## monoclinic CH<sub>4</sub>N<sub>6</sub> (P2<sub>1</sub>/c)
ML-evGW0 results
predicted electronic band gap: 7.8 eV

## BaGd2S4 (Pnma)
ML-HSE06 results
predicted electronic band gap: 2.7 eV

## orthorhombic ordered Tl<sub>2</sub>Mo<sub>0.5</sub>W<sub>0.5</sub>F<sub>6</sub> (Imm2)
ML-HSE06 results
predicted electronic band gap: 2.2 eV

## Mg3Al6SiP4Se8 (I-42m)
ML-HSE06 results
predicted electronic band gap: 2.6 eV

## orthorhombic ThSi<sub>9</sub>Ni<sub>9</sub> (Ibam)
ML-HSE06 results
predicted electronic band gap: 0.0 eV

## Ba2Mn2F11 (P32)
ML-HSE06 results
predicted electronic band gap: 3.1 eV

## PaFSe (P4/nmm)
ML-HSE06 results
predicted electronic band gap: 0.1 eV

## trigonal ordered CoSe<sub>0.375</sub>S<sub>1.625</sub> (P3m1)
ML-HSE06 results
predicted electronic band gap: 0.0 eV

## orthorhombic NiInPaS<sub>3</sub> (Cmcm)
ML-HSE06 results
predicted electronic band gap: 1.2 eV

## trigonal Sr<sub>14</sub>Hf<sub>7</sub>NiPt<sub>3</sub>O<sub>34</sub> (P-3m1)
ML-DD-RSH-CAM with spin-orbit coupling results
predicted electronic band gap: 4.7 eV

## tetragonal HfZr<sub>2</sub>Bi (I-4)
ML-HSE06 results
predicted electronic band gap: 0.0 eV

## cubic dipotassium oxide (Fm-3m)
ML-DD-r2SCANH results
predicted electronic band gap: 4.9 eV

## cubic NaIrCdH<sub>6</sub> (F-43m)
ML-HSE06 results
predicted electronic band gap: 4.2 eV

## trigonal lanthanum oxyselenide (P-3m1)
ML-HSE06 results
predicted electronic band gap: 3.3 eV

## AgTbSnS4 (Imma)
ML-HSE06 results
remark: 4f levels left out
predicted electronic band gap: 0.9 eV

## B22H22O4 (C2)
ML-HSE06 results
predicted electronic band gap: 5.5 eV

## trigonal Ba<sub>3</sub>NpTi<sub>2</sub>O<sub>9</sub> (P-3m1)
ML-HSE06 results
predicted electronic band gap: 2.5 eV

## triclinic Y<sub>24</sub>Ga<sub>7</sub>IrO<sub>48</sub> (P1)
ML-HSE06 results
predicted electronic band gap: 2.9 eV

## triclinic Ce<sub>2</sub>Sn<sub>2</sub>H<sub>6</sub>OF<sub>6</sub> (P1)
ML-HSE06 results
predicted electronic band gap: 3.8 eV

## SrGa4Si3O15 (P1)
ML-HSE06 results
predicted electronic band gap: 5.1 eV

## bismuth aluminum telluride BiAl3Te6 (C2, no. 5)
ML-HSE06 results
predicted electronic band gap: 1.8 eV

## orthorhombic rubidium neodymium tetraphosphate (Pca2<sub>1</sub>)
ML-HSE06 results
remark: 4f levels left out
predicted electronic band gap: 7.5 eV

## Li2MgPd3O8 (R-3m)
ML-HSE06 results
predicted electronic band gap: 2.8 eV

## AgCsS (Pnma)
ML-HSE06 results
predicted electronic band gap: 3.1 eV

## rhombohedral NaAlW<sub>7</sub>Si<sub>13</sub>N<sub>28</sub> (R3)
ML-HSE06 results
predicted electronic band gap: 2.6 eV

## monoclinic SrAs<sub>2</sub>O<sub>4</sub> (C2/m)
ML-HSE06 results
predicted electronic band gap: 4.8 eV

## tetragonal KPbLaCl<sub>6</sub> (P4<sub>2</sub>nm)
ML-HSE06 results
predicted electronic band gap: 5.4 eV

## orthorhombic (ClOF<sub>2</sub>)(GaF<sub>6</sub>) (Pna2<sub>1</sub>)
ML-HSE06 results
predicted electronic band gap: 5.3 eV

## monoclinic KBiGeTe<sub>3</sub> (P2<sub>1</sub>/m)
ML-HSE06 results
predicted electronic band gap: 1.3 eV

## Be5Ge2N6 (Pmm2)
ML-HSE06 results
predicted electronic band gap: 4.0 eV

## HfMoTe2S2 (P-3m1)
ML-HSE06 results
predicted electronic band gap: 0.0 eV

## monoclinic Cs<sub>4</sub>Fe<sub>2</sub>SnSe<sub>7</sub>S<sub>2</sub> (P2<sub>1</sub>/c)
an ML model of an optimally tuned hybrid with spin-orbit coupling results
predicted electronic band gap: 2.6 eV